Estimates for ideal, clean interfaces

| Formula | Functional | Remark | Work of separation [J/m²] |
|---|---|---|---|
| Pnnm Zr2Se(010) on Pnma NiSi(001) | estimated r²SCAN+rVV10 | - | 3.05 |
| P6₃/mmc Os(101̄0) grown on Fm3̄m Ac(100) | estimated r²SCAN+rVV10 | - | 3.6 |
| Pm3̄n V₃Si(100) grown on I4/mcm BaTe₂(112) | estimated r²SCAN+rVV10 | this method failed a lab check: work of separation | 2.12 |
| I4̄3d Y₂C₃(110) grown on Pm3̄m Pd₃Sn(110) | estimated r²SCAN+rVV10 | - | 3.19 |
| I4/mcm Ir₃Si(001) grown on P6/mmm TiB₂(0001) | estimated r²SCAN+rVV10 | - | 7.2 |
| Fm-3m Mg2Si(110) on Pm-3m SrTiO3(110) | estimated r²SCAN+rVV10 | - | 1.51 |
| P6₃22 BaAl₂O₄(101̄0) grown on P6₃mc BeO(101̄0) | estimated r²SCAN+rVV10 | - | 1.59 |
| Pbcn Mo₂C(111) grown on P4₃2₁2 ZnP₂(001) | estimated r²SCAN+rVV10 | this method failed a lab check: work of separation | 2.41 |
| Cmcm ScSi(010) grown on Im3̄m Na(110) | estimated r²SCAN+rVV10 | - | 0.79 |
| Fm3̄m NdTe(100) grown on P4̄m2 CdZnTe₂(100) [zincblende (110)] | estimated r²SCAN+rVV10 | this method failed a lab check: work of separation | 0.67 |
| Fm3̄m Pd(111) grown on Fm3̄m Co₂MnSi(110) | estimated r²SCAN+rVV10 | - | 4.37 |
| Pt(111)/rock salt-type TaN(110) stack | estimated r²SCAN+rVV10 | this method has passed no lab check, and failed one on pairs that react | 4.7 |
| P42/mnm ZnF2(110) on I41/amd LuVO4(100) | estimated r²SCAN+rVV10 | - | 1.17 |
| Pm3̄m ThTe(110) grown on P4/nmm CuMnAs(001) | estimated r²SCAN+rVV10 | - | 2.31 |
| Im3̄m W(110) grown on Pn3̄m Ag₂O(110) | estimated r²SCAN+rVV10 | this method failed a lab check: work of separation | 3.8 |
| Cu(001)/BaF₂(110) stack | estimated r²SCAN+rVV10 | this method failed a lab check: a work of adhesion's change between two substrates | 0.44 |
| Fd3̄m Fe₃O₄(110) grown on Im3̄m Na(110) | estimated r²SCAN+rVV10 | - | 1.5 |
| P4/mmm MnIr(101) grown on Cmce Bi₂TeO₆(110) | estimated r²SCAN+rVV10 | this method failed a lab check: work of separation | 2.95 |
| P4̄m2 InGaAs₂(112) [zincblende (110)] grown on P4/nmm LaOCl(001) | estimated r²SCAN+rVV10 | - | 0.23 |
| Fm-3m Ir(111) on I41md TaP(101) | estimated r²SCAN+rVV10 | - | 4.64 |
| I4̄2m V₃S(110) grown on Fm3̄m ThP(100) | estimated r²SCAN+rVV10 | - | 2.32 |
| Fm3̄m CoSi₂(110) grown on Pnma Sr₂Ge(100) | estimated r²SCAN+rVV10 | this method failed a lab check: work of separation | 1.59 |
| Al(111)/ReB₂(112̄0) stack | estimated r²SCAN+rVV10 | this method has passed no lab check, and failed one on pairs that react | 3.65 |
| NiAl(110)/C49-type TiSi₂(111) stack | estimated r²SCAN+rVV10 | this method has passed no lab check, and failed one on pairs that react | 2.46 |
| R3̄m Ca₂AsI(0001) grown on P4₂/mnm TiO₂(100) | estimated r²SCAN+rVV10 | - | 0.24 |
| C2/m TiO(001) grown on F4̄3m CuI(110) | estimated r²SCAN+rVV10 | this method failed a lab check: work of separation | 1.11 |
| I4/mmm In(110) on P63/mmc MnBi(10-10) | estimated r²SCAN+rVV10 | - | 1.06 |
| Immm Ti₃B₄(001) grown on Fm3̄m Ag(111) | estimated r²SCAN+rVV10 | - | 2.39 |
| F4̄3m CdSe(110) grown on I4̄2d CuInS₂(101) | estimated r²SCAN+rVV10 | - | 0.74 |
| Fm-3m Rh(100) on P63/mmc Ti2GaN(0001) | estimated r²SCAN+rVV10 | - | 6.69 |
| Pnnm CuSe2(101) on Fm-3m LaTe(100) | estimated r²SCAN+rVV10 | - | 2.16 |
| Pnnm CaCl₂(110) grown on C2/c Ta₂O₅(111) | estimated r²SCAN+rVV10 | - | 0.62 |